CaSeO4 (Cmcm), interstitial O / ML-r2SCAN with HSE06 band edges (remark: further charges may be stable) / (0/−1) CTL above the VBM 3.36 eV
CaCd3Se4 (P-43m, cubic), Se antisite on the Cd site / ML-r2SCAN+rVV10 with HSE06 band edges (remark: further charges may be stable) / (0/−1) CTL above the VBM 1.71 eV
C10H6N2O4 (P-1, triclinic), Te substitutional on O / ML-r2SCAN+rVV10 with HSE06 band edges (remark: further charges may be stable) / (0/−1) CTL above the VBM 2.55 eV
ZrS2 (zirconium disulphide) (R-3m, rhombohedral), Nb substitutional on Zr / ML-HSE06 (remark: further charges may be stable) / (0/−1) CTL above the VBM 1.50 eV
fergusonite terbium orthotantalate, N substitutional on O / ML-r2SCAN with HSE06 band edges (remark: further charges may be stable; 4f levels left out) / (0/−1) CTL above the VBM 1.91 eV
Sr4RhTaO8 (Cmmm, orthorhombic), N substitutional on O / ML-HSE06 (remark: further charges may be stable) / (0/−1) CTL above the VBM 0.95 eV
Ge2SbAs3 (Pmc21), S on Sb's site / ML-HSE06 (remark: further charges may be stable) / (0/−1) CTL above the VBM 0.78 eV
CsTmTe2 (R-3m), Cs vacancy / ML-r2SCAN+rVV10 with HSE06 band edges (remark: further charges may be stable; 4f levels left out) / (0/−1) CTL above the VBM 0.05 eV
Ba4NaAuO6 (Cmcm, orthorhombic), Au interstitial / ML-HSE06 (remark: further charges may be stable) / (0/−1) CTL above the VBM 2.54 eV
YS3 (P-1, triclinic), As substitutional on S / ML-r2SCAN+rVV10 with HSE06 band edges (remark: further charges may be stable) / (0/−1) CTL above the VBM 1.35 eV
Sr2MnAmO6 (Fm-3m, cubic), Li substitutional on Sr / ML-HSE06 (remark: further charges may be stable) / (0/−1) CTL above the VBM 0.20 eV
MgCuP (Pnma, orthorhombic), Li substitutional on Mg / ML-HSE06 (remark: further charges may be stable) / (0/−1) CTL above the VBM 0.01 eV
As2SeS2 (P2_1/c, monoclinic), O substitutional on As / ML-r2SCAN+rVV10 with HSE06 band edges (remark: further charges may be stable) / (0/−1) CTL above the VBM 0.88 eV
Cs2NaZn6Ga3S12 (P1, triclinic), Mg substitutional on Ga / ML-r2SCAN+rVV10 with HSE06 band edges (remark: further charges may be stable) / (0/−1) CTL above the VBM 0.74 eV
Mo2OS3 (P3m1, trigonal), S vacancy / ML-DD-RSH-CAM (remark: further charges may be stable) / (0/−1) CTL above the VBM 0.95 eV
AuGeP (P21/c), Ge vacancy / ML-r2SCAN with HSE06 band edges (remark: further charges may be stable) / (0/−1) CTL above the VBM 0.40 eV
Ti3Hf7O20 (Cmmm, orthorhombic), Al substitutional on Hf / ML-r2SCAN with HSE06 band edges (remark: further charges may be stable) / (0/−1) CTL above the VBM 0.80 eV
Ba4Y4Cu3AgSe12 (Cmcm, orthorhombic), Ba vacancy / ML-HSE06 (remark: further charges may be stable) / (0/−1) CTL above the VBM 0.06 eV
monoclinic dibarium magnesium disilicate, Cr substitutional on Mg / ML-r2SCAN with HSE06 band edges (remark: further charges may be stable) / (0/−1) CTL above the VBM 5.85 eV
N (elemental nitrogen) (Fd-3m, cubic), H interstitial / ML-DD-RSH-CAM (remark: further charges may be stable) / (0/−1) CTL above the VBM 6.22 eV
Tl2Cu2TiS4 (P4_2/mcm, tetragonal), S vacancy / ML-r2SCAN+rVV10 with HSE06 band edges (remark: further charges may be stable) / (0/−1) CTL above the VBM 1.71 eV
Pb2O3 (dilead trioxide) (R-3, rhombohedral), Zn substitutional on O / ML-HSE06 (remark: further charges may be stable) / (0/−1) CTL above the VBM 1.77 eV
MgSO4·H2O (C2/c, monoclinic), N substitutional on O / ML-r2SCAN with HSE06 band edges (remark: further charges may be stable) / (0/−1) CTL above the VBM 2.69 eV
Al2BN3 (R3m, rhombohedral), N interstitial / ML-DD-RSH-CAM (remark: further charges may be stable) / (0/−1) CTL above the VBM 2.91 eV